Estimates, from a fitted model

Columns: ML-estimated energy of formation [eV/atom]; ML-estimated room-temperature thermal conductivity [W m⁻¹ K⁻¹]; ML-estimated Debye temperature [K]
Re3Au2S14: -0.26, 3.62, 198
V6O: -0.59, 15.8, 424
Co3Ge4: -0.17, 12.6, 385
CdGa2Ni: -0.28, 36.7, 287
Cu3S2O9 [Pnma, no. 62]: -1.2, 2.79, 404
K2SmNiF7: -3.3, 1.74, 356
Pb4P3: -0.11, 9.2, 165
NbCr2Co6Rh2: -0.10, 22.0, 480
Rb2CdGe: -0.18, 0.87, 133
F7HfK3: -3.6, 1.18, 282
CdHg2: -0.04, 39.3, 117
BrRh: -0.28, 6.8, 186
Cd2O6: -0.53, 2.41, 315
TlBrO4: -0.24, 1.38, 176
Fe2TaSbO8: -2.1, 7.6, 548
Cr4Al13: -0.15, 12.7, 551
Cs2Sn3O4: -1.6, 1.72, 193
TmRu2 [P63/mmc]: -0.34, 13.8, 252
GaZnGe2: -0.03, 21.6, 290
Mo6Al31: -0.24, 33.7, 611
AgF4H3: -1.5, 1.19, 203
TbH3: -0.63, 6.2, 430
Ba2DyTaO6: -3.5, 3.06, 422
LaCa11 [I41/amd, no. 141]: -0.04, 35.1, 218